Machine-learning estimates, not calculations

Q: What does estimated r2SCAN+rVV10 give for Ti2AlC(0001) [P63/mmc] on top of K2Te(111) [Fm-3m] (remark: this method failed a lab check: work of separation)?
A: The separation work is 0.93 J m-2.

Q: What does estimated r2SCAN+rVV10 give for an Au(111) coating on LiYF4(112) (remark: this method failed a lab check: a work of adhesion's change between two substrates)?
A: The ideal work of separation (W_sep) is 0.38 J m-2.

Q: What does estimated r2SCAN+rVV10 give for SnO2(110) [P42/mnm] on top of TlBiTe2(0001) [R-3m]?
A: The separation work is 0.59 J m-2.

Q: What does estimated r2SCAN+rVV10 give for Ta2Te3(20-1) [C2/m] on top of TaSe3(10-2) [P21/m]?
A: The separation work is 0.26 J m-2.

Task: estimate the estimated r2SCAN+rVV10 result for Fm-3m Au(100) on P21/c SrBiO3(010) (remark: this method failed a lab check: work of separation).
Answer: separation work 1.25 J m-2

Q: What does estimated r2SCAN+rVV10 give for P63mc MgTe(10-10) on P41212 TeO2(100)?
A: The separation work is 0.96 J m-2.

Q: What does estimated r2SCAN+rVV10 give for Si3Ge(110) [P-4m2] [diamond structure (100)] on top of FeP2(101) [Pnnm]?
A: The separation work is 2.74 J m-2.

Q: What does estimated r2SCAN+rVV10 give for Nb6C5(11-1) [C2/m] on top of Ti8C5(01-15) [R-3m]?
A: The separation work is 4.29 J m-2.

Q: What does estimated r2SCAN+rVV10 give for Hf(0001) [P63/mmc] on top of Ru(10-11) [P63/mmc]?
A: The separation work is 5.67 J m-2.

Q: What does estimated r2SCAN+rVV10 give for CoGa(110) [Pm-3m] on top of Ru5Si3(110) [Pbam]?
A: The separation work is 3.96 J m-2.

Task: estimate the estimated r2SCAN+rVV10 result for KH(100) [Fm-3m] on top of SrN2O6(100) [Pa-3].
Answer: separation work 0.29 J m-2

Q: What does estimated r2SCAN+rVV10 give for Ti5Si4(101) [P41212] on top of Ca4Sb2O(001) [I4/mmm] (remark: this method failed a lab check: work of separation)?
A: The separation work is 1.16 J m-2.